# ML estimates for possibly hypothetical materials (not first-principles results)

[ML-r²SCAN+rVV10] Pr4SnTe2Se (P2/m): R(633 nm) = 31.9 %
[ML-r²SCAN] ScPd6Al (P4/mmm): R(633 nm) = 55.1 %
[ML-r²SCAN+rVV10] BaRuBi3 (Pmn21): R(633 nm) = 50.0 %
[ML-r²SCAN] LaIn2 (P63/mmc): R(633 nm) = 59.4 %
[ML-r²SCAN] Ga2Ni2Ge (C2/c): R(633 nm) = 58.5 %
[ML-r²SCAN] Mg3AuCd2 (Cmmm): R(633 nm) = 86.7 %
[ML-r²SCAN] V12Ga3Sn (Pmmm): R(633 nm) = 57.3 %
[ML-r²SCAN] LiPa12TiC3S5 (P-1): R(633 nm) = 55.6 %
[ML-r²SCAN] YAg2SnSe4 (I-4m2): R(633 nm) = 28.8 %
[ML-r²SCAN] Sr3Ni2Mn3 (Cmcm): R(633 nm) = 51.2 %
[ML-r²SCAN] MgSi (P-6m2): R(633 nm) = 47.6 %
[ML-r²SCAN] Zr6NiTe2As3 (Cm): R(633 nm) = 44.5 %